ML-r2SCAN+SOC predicts that Ga2 Sn1 Te4 [I-42d, #122] has a valence spin splitting coefficient α of 0.4761 eV Å. ML-r²SCAN gives HfZrZnAl [I-4m2] a hydrostatic bulk modulus of 111 GPa. ML-r2SCAN+rVV10 predicts that Cs4 Ge1 S6 Se2 Sn3 [P2$_{1}$/m, #11] (temperature: 300 K) has a frequency below which heat is carried (90%) of 77 cm-1. ML-r²SCAN gives the (001) facet of Ca1 O4 Sb1 [Pbcn, #60] a predicted gap at face of 1.83 eV. ML-r²SCAN predicts that I1 Mn2 Se1 [Pnma, #62] has a largest atomic moment of 4.3 μB. ML-r²SCAN predicts that the (011) facet of B1 Br3 O6 Sr6 [Cmcm, #63] has a predicted gap at face of 2.74 eV. ML-r²SCAN predicts that Mg1 Ni5 Ti4 [P4/mmm, #123] has a Debye temperature of 376 K. ML-r2SCAN+rVV10 gives In3 N1 Rh1 Te1 [P2$_{1}$/m, #11] an interband ε2 (0.5 eV) of 15.6. ML-r²SCAN gives Ba4NbAl5Sn [P-6m2] a cohesive energy of 3.57 eV/atom. ML-r2SCAN+U gives Fe2GaMoO6 [R3] a gap slope with pressure of -7 meV/GPa. ML-r²SCAN gives Cu1 Ga1 Mg1 Ru1 [Pmmm, #47] an interband ε2 (1 eV) of 20.4. ML-r2SCAN shifted to the HSE06 gap gives SrTm14TcO24 [P-1] a Abbe number of 40.2. ML-r²SCAN predicts that BaZnAs2 [I4/mmm] has an interband ε2 (1.25 eV) of 2.45. ML-r2SCAN shifted to the HSE06 gap gives CaCCrO5 [Pbca] a birefringence at long wavelengths of 0.122. ML-r2SCAN shifted to the HSE06 gap gives Br6 Cd1 Cs2 Pb1 [Fm-3m, #225] a refractive index at 589 nm of 2.08. ML-r2SCAN+rVV10 predicts that Ge1 La2 Se1 [C2/c, #15] has a width of hyperbolic range of 0.000 eV.